Estimates from a network trained on simulations for possibly hypothetical materials:

Zr2Cr2Si2C (#12) by ML-DFT-r2SCAN (remark: probably metallic, and in good metals electrons carry most of the heat) => κph,min 1.46 W/m-K
CuRu(SnO4)F (#12) by ML-DFT-r2SCAN => κph,min 1.09 W/m-K